Estimated by a model fitted to DFT

interface between Au (111) and antifluorite-structured Na2O (110) by ML-predicted r²SCAN+rVV10 (remark: this method failed a lab check: a work of adhesion's change between two substrates) -> work of separation (WoS) 0.91 J/m^2
Fm-3m LuS(100) on I4/mmm Sr2ZnN2(110) by ML-predicted r²SCAN+rVV10 (remark: this method failed a lab check: work of separation) -> work of interfacial separation 1.46 J/m^2
hexagonal SrPd5 (10-10) with an orthorhombic Y4C5 (010) overlayer by ML-predicted r²SCAN+rVV10 -> work of interfacial separation 3.34 J/m^2
P63/mmc TiSe(10-10) on C2/m TaSb2(20-1) by ML-predicted r²SCAN+rVV10 -> work of interfacial separation 0.7 J/m^2
cubic CdTe (110) with a tetragonal Zr5Te4 (100) overlayer by ML-predicted r²SCAN+rVV10 (remark: this method failed a lab check: work of separation) -> work of interfacial separation 0.33 J/m^2
orthorhombic ThS2 (001) with an orthorhombic NiGe (001) overlayer by ML-predicted r²SCAN+rVV10 (remark: this method failed a lab check: work of separation) -> work of interfacial separation 1.11 J/m^2
cubic KF (100) with a tetragonal TiGa3 (112) overlayer by ML-predicted r²SCAN+rVV10 (remark: this method failed a lab check: work of separation) -> work of interfacial separation 0.58 J/m^2
hexagonal Si3N4 (0001) with a hexagonal Pm (0001) overlayer by ML-predicted r²SCAN+rVV10 (remark: this method failed a lab check: work of separation) -> work of interfacial separation 3.16 J/m^2
tetragonal KrF2 (101) with a monoclinic HgCdO2 (11-1) overlayer by ML-predicted r²SCAN+rVV10 -> work of interfacial separation 0.47 J/m^2
cubic KH (100) with a hexagonal Tm (10-10) overlayer by ML-predicted r²SCAN+rVV10 (remark: this method failed a lab check: work of separation) -> work of interfacial separation 0.69 J/m^2
cubic NaCl (110) with an orthorhombic Ca3AsN (100) overlayer by ML-predicted r²SCAN+rVV10 -> work of interfacial separation 0.57 J/m^2
monoclinic Cu2SiS3 (010) with a tetragonal RuO2 (100) overlayer by ML-predicted r²SCAN+rVV10 (remark: this method failed a lab check: work of separation) -> work of interfacial separation 1.09 J/m^2
hexagonal Ti2GaN (0001) with a hexagonal YSi2 (10-11) overlayer by ML-predicted r²SCAN+rVV10 -> work of interfacial separation 3.7 J/m^2
P4/mmm FePd(101) on Fm-3m PtSn2(111) by ML-predicted r²SCAN+rVV10 -> work of interfacial separation 2.15 J/m^2
interface between Cu (001) and orthorhombic perovskite-structured SrHfO3 (001) by ML-predicted r²SCAN+rVV10 (remark: this method failed a lab check: a work of adhesion's change between two substrates) -> work of separation (WoS) 1.25 J/m^2
tetragonal Cs2HgO2 (110) with a hexagonal K3Sb (10-11) overlayer by ML-predicted r²SCAN+rVV10 -> work of interfacial separation 0.4 J/m^2